Estimates from a network trained on simulations for known or invented materials:

With ML-r2SCAN+rVV10, we obtain for Sn0.87Ga0.08Zn0.05O1.91 glass (remark: a learned potential made the glass) a Young's modulus (Y) of 128 GPa.

Calculations on SiO2-MgO-Al2O3 glass (30.2 mol% MgO and 4.2 mol% Al2O3, balance SiO2) with ML-r2SCAN+rVV10 (remark: a learned potential made the glass) yield a Young's modulus (Y) of 83 GPa.

Calculations on Ge17Sb25Te58 glass with ML-r2SCAN+rVV10 (remark: a learned potential made the glass) yield a Young's modulus (Y) of 22.3 GPa.

Calculations on In48S43Ti9 glass with ML-r2SCAN+rVV10 (remark: a learned potential made the glass) yield a Young's modulus (Y) of 45.9 GPa.

With ML-r2SCAN+rVV10, we obtain for S37Sb37Te26 glass (remark: a learned potential made the glass) a Young's modulus (Y) of 20.3 GPa.

With ML-r2SCAN+rVV10, we obtain for In2O3-Bi2O3-SnO2-HfO2 glass (26.1 mol% In2O3, 23.1 mol% Bi2O3 and 17.9 mol% HfO2, balance SnO2) (remark: a learned potential made the glass) a Young's modulus (Y) of 87 GPa.

With ML-r2SCAN+rVV10, we obtain for In4Se96 glass (remark: a learned potential made the glass) a Young's modulus (Y) of 12.6 GPa.

With ML-r2SCAN+rVV10, we obtain for In2O3-CaO-Al2O3 glass (44.2 mol% In2O3 and 10.9 mol% Al2O3, balance CaO) (remark: a learned potential made the glass) a Young's modulus (Y) of 96 GPa.

Calculations on amorphous Cu59Ge41 oxynitride with 44% N with ML-r2SCAN+rVV10 (remark: a learned potential made the glass) yield a Young's modulus (Y) of 82 GPa.

With ML-r2SCAN+rVV10, we obtain for amorphous Al64Mg19S17 oxide (remark: a learned potential made the glass) a Young's modulus (Y) of 119 GPa.

Calculations on In2O3-GeO2-Ga2O3 glass (35.2 mol% In2O3 and 21.1 mol% Ga2O3, balance GeO2) with ML-r2SCAN+rVV10 (remark: a learned potential made the glass) yield a Young's modulus (Y) of 99 GPa.

Calculations on amorphous Ti55Sr45 oxynitride with 50% N with ML-r2SCAN+rVV10 (remark: a learned potential made the glass) yield a Young's modulus (Y) of 84 GPa.

With ML-r2SCAN+rVV10, we obtain for Al2O3-HfO2-ZrO2 glass (31.6 mol% Al2O3 and 14.5 mol% ZrO2, balance HfO2) (remark: a learned potential made the glass) a Young's modulus (Y) of 152 GPa.

With ML-r²SCAN, we obtain for amorphous Ni76P16Cu8 (remark: a learned potential made the glass; the modulus is about 15% above a fully relaxed glass's) a Young's modulus (Y) of 115 GPa.

With ML-r2SCAN+rVV10, we obtain for As31Ge26Te43 glass (remark: a learned potential made the glass) a Young's modulus (Y) of 24.6 GPa.

With ML-r2SCAN+rVV10, we obtain for Ta2O5-Nb2O5-Bi2O3 glass (29 mol% Nb2O5 and 18 mol% Bi2O3, balance Ta2O5) (remark: a learned potential made the glass) a Young's modulus (Y) of 75 GPa.